Estimates, from a fitted model

For each compound: ML-estimated ΔH_f [eV atom⁻¹]; ML-estimated bulk modulus B [GPa]; ML-estimated melting point T_m [kelvin]; ML-estimated Debye temperature [kelvin]; ML-estimated thermal conductivity λ [W/(m K)]
Al0.97Ga0.03Pd | -0.9 160 1822 352 59
CsAgS | -0.8 17 939 131 0.61
Nb0.4V0.6Cr2 | -0.03 220 1962 486 28.0
Si3Pt5 | -0.64 220 1563 279 51
FeAg | 0.25 110 1327 276 52
Sn2Ce | -0.68 59 1514 214 10.6
NaCdF3 | -2.6 57 1107 326 2.27
Ni3Ge4 | -0.27 140 1049 358 28.8
Cd7DyS6Cl5 | -1.2 49 1150 212 0.99
K2BH3Cl2O9 | -1.0 21 563 300 1.19
I41/amd NaNdO2 | -3.0 90 2135 402 3.55
Rb4TiO4 | -2.3 34 1098 211 0.94
DyBiO3 | -2.5 90 1690 285 1.49
Ga2Ta | -0.21 130 1503 328 13.6
Rb2Sr3PdBr10 | -2.0 18 837 147 0.62
ScC | -0.71 160 2461 726 20.6
Sn5Mg2Sr2Ba6 | -0.65 27 1321 174 0.68
BaCl2H12O6 | -1.3 22 538 296 1.32
SiPb3 | 0.18 41 547 126 8.9
BiBr4 | -0.61 12 461 107 0.474
PrO3 | -2.4 100 1465 348 2.94
PbMnK2La2O8 | -2.5 100 1603 369 1.51
YCs2KCl6 | -2.5 18 1131 179 0.82
LiP3O8 | -2.4 40 905 466 2.77
Li8SiTe6 | -0.9 24 1053 195 1.36
PdZrSr2O6 | -2.7 160 2248 480 4.05
OsS | -0.29 210 1935 335 30.6
Os2Gd5 | -0.24 62 1442 182 3.52
ordered Cs1.5Na0.5CrO4 | -2.1 28 1105 234 1.28
BiK7Te2Se3 | -1.1 18 1021 165 0.66
Er7Si2 | -0.49 60 1650 226 1.51
Fe2.23N0.75O4 | -1.4 150 1325 486 5.9